| compound | theory | remark | result |
|---|---|---|---|
| Al0.8125Ga0.1875As0.375Sb0.625/InP on AlSb(110) | ML-HSE06 + SOC | this method failed a lab check | ΔEc (InP relative to Al0.8125Ga0.1875As0.375Sb0.625) -0.94 eV |
| Ge/Si1−xGex (x = 0.1875) heterojunction on Ge(110) | ML-HSE06 + SOC | this method failed a lab check | ΔEc (Si0.8125Ge0.1875 relative to Ge) -0.35 eV |
| InxGa1−xSb (x = 0.3125)/AlxGa1−xSb (x = 0.6875) heterojunction on AlAs(001) | ML-HSE06 + SOC | this method failed a lab check | ΔEc (Al0.6875Ga0.3125Sb relative to In0.3125Ga0.6875Sb) 0.07 eV |
| In0.625Ga0.375As/In0.6875Al0.3125P on GaAs(001) | ML-HSE06 + SOC | this method failed a lab check | ΔEc (In0.6875Al0.3125P relative to In0.625Ga0.375As) 0.76 eV |
| In0.4375Ga0.5625As0.75Sb0.25/In0.1875Ga0.8125As0.5Sb0.5 heterojunction on Al0.5Ga0.5Sb(001) | ML-HSE06 + SOC | this method failed a lab check | ΔEc (In0.1875Ga0.8125As0.5Sb0.5 relative to In0.4375Ga0.5625As0.75Sb0.25) 0.23 eV |
| AlSb/AlxGa1−xSb (x = 0.75) heterojunction on InP0.5625Sb0.4375(001) | ML-HSE06 + SOC | this method failed a lab check | ΔEc (Al0.75Ga0.25Sb relative to AlSb) 0.00 eV |
| GaP0.25Sb0.75/Al0.0625Ga0.9375As0.1875Sb0.8125 on InP(001) | ML-HSE06 + SOC | this method failed a lab check | ΔEc (Al0.0625Ga0.9375As0.1875Sb0.8125 relative to GaP0.25Sb0.75) 0.00 eV |
| Zn0.3125Cd0.25Mg0.4375Se/In0.1875Al0.8125As0.375Sb0.625 heterojunction on GaSb(001) | ML-HSE06 + SOC | this method failed a lab check | ΔEc (In0.1875Al0.8125As0.375Sb0.625 relative to Zn0.3125Cd0.25Mg0.4375Se) 0.57 eV |
| In0.3125Ga0.6875As0.1875Sb0.8125/GaAs1−xSbx (x = 0.5) heterojunction on AlAs0.25Sb0.75(001) | ML-HSE06 + SOC | this method failed a lab check | ΔEc (GaAs0.5Sb0.5 relative to In0.3125Ga0.6875As0.1875Sb0.8125) -0.12 eV |
| Al0.375Ga0.625Sb/In0.5Al0.5As0.9375Sb0.0625 on InP(001) | ML-HSE06 + SOC | this method failed a lab check | ΔEc (In0.5Al0.5As0.9375Sb0.0625 relative to Al0.375Ga0.625Sb) -0.47 eV |
| Al0.6875Ga0.3125As0.25Sb0.75/Al0.625Ga0.375As0.375Sb0.625 heterojunction on InP(001) | ML-HSE06 + SOC | this method failed a lab check | ΔEc (Al0.625Ga0.375As0.375Sb0.625 relative to Al0.6875Ga0.3125As0.25Sb0.75) 0.05 eV |
| AlAs1−xSbx (x = 0.3125)/In0.1875Al0.8125As0.5Sb0.5 heterojunction on InP(001) | ML-HSE06 + SOC | this method failed a lab check | ΔEc (In0.1875Al0.8125As0.5Sb0.5 relative to AlAs0.6875Sb0.3125) 0.21 eV |
| AlAs0.875P0.125/AlAs on Al0.6875Ga0.3125P(110) | ML-HSE06 + SOC | this method failed a lab check | ΔEc (AlAs relative to AlAs0.875P0.125) -0.01 eV |
| ZnS0.125Se0.375Te0.5/GaSb heterojunction on In0.625Ga0.375P(001) | ML-HSE06 + SOC | this method failed a lab check | ΔEc (GaSb relative to ZnS0.125Se0.375Te0.5) -0.17 eV |
| In0.5625Ga0.4375As0.9375P0.0625/ZnxCd1−xS (x = 0.375) heterojunction on GaP0.3125Sb0.6875(001) | ML-HSE06 + SOC | this method failed a lab check | ΔEc (Zn0.375Cd0.625S relative to In0.5625Ga0.4375As0.9375P0.0625) 0.29 eV |
| In0.4375Ga0.5625As0.6875P0.3125/In0.3125Ga0.6875As0.9375P0.0625 on ZnTe(001) | ML-HSE06 + SOC | this method failed a lab check | ΔEc (In0.3125Ga0.6875As0.9375P0.0625 relative to In0.4375Ga0.5625As0.6875P0.3125) -0.11 eV |
| In0.9375Al0.0625As0.5625P0.4375/InxAl1−xAs (x = 0.9375) heterojunction on InP(001) | ML-HSE06 + SOC | this method failed a lab check | ΔEc (In0.9375Al0.0625As relative to In0.9375Al0.0625As0.5625P0.4375) -0.20 eV |
| InxAl1−xN (x = 0.0625)/GaN heterojunction on Al0.75Ga0.25N(10−10) | ML-HSE06 + SOC | this method failed a lab check | ΔEc (GaN relative to In0.0625Al0.9375N) -0.81 eV |
| InxGa1−xAs (x = 0.25)/In0.125Al0.875As0.25P0.75 heterojunction on In0.0625Al0.9375P(001) | ML-HSE06 + SOC | this method failed a lab check | ΔEc (In0.125Al0.875As0.25P0.75 relative to In0.25Ga0.75As) -0.09 eV |
| Al0.25Ga0.75P0.1875Sb0.8125/InxGa1−xP (x = 0.5) heterojunction on InP(001) | ML-HSE06 + SOC | this method failed a lab check | ΔEc (In0.5Ga0.5P relative to Al0.25Ga0.75P0.1875Sb0.8125) -0.43 eV |
| GaAs0.25P0.75/GaAs0.625Sb0.375 on GaAs0.1875P0.8125(001) | ML-HSE06 + SOC | this method failed a lab check | ΔEc (GaAs0.625Sb0.375 relative to GaAs0.25P0.75) -0.24 eV |
| Si0.5625Ge0.4375/Si0.6875Ge0.3125 on Ge(001) | ML-HSE06 + SOC | this method failed a lab check | ΔEc (Si0.6875Ge0.3125 relative to Si0.5625Ge0.4375) -0.12 eV |
| In0.25Al0.75As0.125Sb0.875/In0.8125Al0.1875As0.25P0.75 heterojunction on InAs(001) | ML-HSE06 + SOC | this method failed a lab check | ΔEc (In0.8125Al0.1875As0.25P0.75 relative to In0.25Al0.75As0.125Sb0.875) -0.84 eV |
| InxGa1−xAs (x = 0.75)/InxAl1−xSb (x = 0.5) heterojunction on In0.8125Al0.1875As(001) | ML-HSE06 + SOC | this method failed a lab check | ΔEc (In0.5Al0.5Sb relative to In0.75Ga0.25As) 1.15 eV |
| In0.0625Al0.9375As0.8125P0.1875/InxAl1−xP (x = 0.375) heterojunction on GaAs(001) | ML-HSE06 + SOC | this method failed a lab check | ΔEc (In0.375Al0.625P relative to In0.0625Al0.9375As0.8125P0.1875) -0.05 eV |
| MgS0.1875Se0.8125/InAs0.375P0.625 on InP(001) | ML-HSE06 + SOC | this method failed a lab check | ΔEc (InAs0.375P0.625 relative to MgS0.1875Se0.8125) -0.96 eV |
| InxGa1−xAs (x = 0.5625)/MgSe heterojunction on InP(001) | ML-HSE06 + SOC | this method failed a lab check | ΔEc (MgSe relative to In0.5625Ga0.4375As) 1.07 eV |
| GaSb/InxAl1−xAs (x = 0.0625) heterojunction on GaSb(001) | ML-HSE06 + SOC | this method failed a lab check | ΔEc (In0.0625Al0.9375As relative to GaSb) -0.13 eV |
| In0.125Al0.1875Ga0.6875As/In0.0625Al0.625Ga0.3125As heterojunction on Ge(110) | ML-HSE06 + SOC | this method failed a lab check | ΔEc (In0.0625Al0.625Ga0.3125As relative to In0.125Al0.1875Ga0.6875As) 0.19 eV |
| InAs1−xSbx (x = 0.5)/Al0.3125Ga0.6875As0.4375Sb0.5625 heterojunction on GaSb(001) | ML-HSE06 + SOC | this method failed a lab check | ΔEc (Al0.3125Ga0.6875As0.4375Sb0.5625 relative to InAs0.5Sb0.5) 0.50 eV |
| GaAs1−xSbx (x = 0.5)/InxAl1−xAs (x = 0.5) heterojunction on InAs0.0625P0.9375(110) | ML-HSE06 + SOC | this method failed a lab check | ΔEc (In0.5Al0.5As relative to GaAs0.5Sb0.5) 0.04 eV |
| Si0.8125Ge0.15625Sn0.03125/Al heterojunction on Si0.75Ge0.25(001) | ML-HSE06 + SOC | this method failed a lab check | ΔEc (Al relative to Si0.8125Ge0.15625Sn0.03125) 0.12 eV |